Calculated results with some random noise added

alpha-Al2O3 [R-3c], Ca_Al-H_i pair by approximate HSE06 => fixed-charge binding energy for Ca_Al(0) + H_i(+1) → Ca_Al–H_i(+1) 0.54 eV
Si-I, 1NN complex of the Ge-on-Si substitution with an extra Cl atom between lattice sites by approximate HSE06 => energy lowering upon pairing, Ge_Si(0) + Cl_i(+1) → Ge_Si–Cl_i(+1) 0.56 eV
zinc-blende GaAs [F-43m], Mg occupying one Ga site and one Cu atom in place of a host Ga atom on neighbouring sites by approximate HSE06 => energy gain upon Cu_Ga(-2) + Mg_Ga(-1) → Cu_Ga–Mg_Ga(-3) -0.13 eV
monoclinic HfO2, N occupying one O site adjacent to Li at an interstitial site by approximate HSE06 => binding energy associated with N_O(+2) + Li_i(+1) → N_O–Li_i(+3) -0.34 eV
HfZrO4 [Pc], W_Hf-Y_Zr complex, an ordered alloy by approximate HSE06 (remark: some electrons of W_Hf–Y_Zr(-7) may be the host's own; W_Hf–Y_Zr(-7) may not be converged; some electrons of W_Hf(-6) may be the host's own; W_Hf(-6) may not be converged; the host may rearrange around W_Hf(-6)) => binding energy at E_F = the conduction band's bottom -0.58 eV
diamond, 1NN complex of P on the C sublattice with one Sn atom in place of a host C atom by approximate HSE06 => binding energy (positive if they attract) (P_C(+1) + Sn_C(0) → P_C–Sn_C(+1)) -2.65 eV
wurtzite GaN, As at a N site paired with Si at a Ga site by approximate HSE06 => binding energy (positive if they attract) (As_N(0) + Si_Ga(+1) → As_N–Si_Ga(+1)) 0.32 eV
rutile TiO2 [P42/mnm], Mg_Ti-H_i complex by approximate HSE06 (remark: sensitive to the host's soft mode) => binding energy, neutral complex from neutral partners 2.09 eV
beta-Ga2O3 [C2/m], nearest-neighbour configuration of the S-on-O substitution and an interstitial Li atom by approximate HSE06 => stabilization energy of the pair in S_O(+2) + Li_i(+1) → S_O–Li_i(+3) -0.25 eV
zinc-blende SiC, C_Si-C_Si complex by approximate HSE06 => binding energy of the complex formed via C_Si(0) + C_Si(0) + 2 h⁺ → C_Si–C_Si(+2) 0.06 eV
α-quartz SiO2, F_O-Mg_Si complex by approximate HSE06 => energy gain upon F_O(+1) + Mg_Si(-1) → F_O–Mg_Si(0) 3.48 eV
monoclinic ZrO2, complex of Cl on the O site and Sc in place of one Zr atom by approximate HSE06 => binding energy in the neutral charge state 4.8 eV